# Estimates from a network trained on simulations for possibly hypothetical materials (not first-principles results)

Task: estimate the ML-r²SCAN with HSE06 band edges result for a Pr-on-Pt substitution in orthorhombic Os1 Pt1 Sb2 Ta1 Y1 (space group Pmn2<sub>1</sub>) (in the growth environment that most promotes this defect) (remark: further charges may be stable).
Answer: defect formation energy at mid-gap 4.62 eV

Q: What does ML-r²SCAN+rVV10 with HSE06 band edges give for an interstitial H atom in triclinic Ba(AsF<sub>6</sub>)<sub>2</sub> (barium hexafluoroarsenate) (space group P1) (in the growth environment that most promotes this defect) (remark: further charges may be stable)?
A: The defect formation energy at mid-gap is 0.59 eV.